Rough figures, taken from calculations and perturbed at random.

Note on diffusion of the Ta_Al-Vac_Al complex in Al: diffusional activation energy with approximate DFT-r2SCAN is 2.6 eV.
Approximate DFT-r2SCAN puts the diffusional activation energy for diffusion of the Ag_Nb-Vac_Nb complex in Nb at 3.10 eV.
At the approximate DFT-r2SCAN level, the diffusional activation energy for W migration by the vacancy mechanism in Ta (Im-3m, bcc, on Ta's site, paired with a vacancy of Ta) is 4.80 eV.
The entry for diffusion of the Sn_Co-Vac_Co complex in hexagonal Co (#194, hcp) records the approximate DFT-r2SCAN diffusional activation energy as 2.3 eV.
The approximate DFT-r2SCAN functional places the diffusional activation energy for diffusion of the Si_Ni-Vac_Ni complex in Ni at about 2.6 eV.
We consider diffusion of the Mg_Rh-Vac_Rh complex in Rh, for which the approximate DFT-r2SCAN diffusional activation energy is 4.02 eV.
The diffusional activation energy that approximate DFT-r2SCAN assigns to diffusion of the Ru_Au-Vac_Au complex in Au is about 1.76 eV.
